Approximate values from a learned model.

crystal & space group & system & functional & workfunction [eV] \\
\hline
Ti6Ru7Ta & R-3 & (07-72) surface & ML-r2SCAN & 3.84 \\